Formula; Space group; Method; Interband ε2 at 3 eV
YZn3As3; Pm-3n, #223; ML-DFT-r2SCAN; 16.1
PrNb3Ga8Co4; C2, #5; ML-DFT-r2SCAN; 18.2
PbCd2CaO; P4/mmm; ML-DFT-r2SCAN; 15.0
Y6SbAs2S3; C2/m, #12; ML-DFT-r2SCAN; 7.03
ordered YIn2.5Ga0.5Si; P4/mbm, #127; ML-DFT-r2SCAN; 15.3
Ba9Sc4SnPd6; Cmcm, #63; ML-DFT-r2SCAN; 8.5
Sr3Ni8; Immm, #71; ML-DFT-r2SCAN; 9.5
La2Hf2Al2Ga7Si; Pmm2, #25; ML-DFT-r2SCAN; 19.1
MgTiPt6; I4/mmm; ML-DFT-r2SCAN; 20.5
CaLa2Zr3Sn12; P3m1, #156; ML-DFT-r2SCAN; 18.3
Mg17Cu8Si7Sn; P21/m, #11; ML-DFT-r2SCAN; 19.8
LaYCoPd; Amm2, #38; ML-DFT-r2SCAN; 12.3
CaHfH4; I41/amd, #141; ML-DFT-r2SCAN; 5.06
Co5Ir3; I-4m2; ML-DFT-r2SCAN; 19.4
Ti6SiSe2; P-62m, #189; ML-DFT-r2SCAN; 13.0
Ir3Ga; P63/mmc, #194; ML-DFT-r2SCAN; 19.4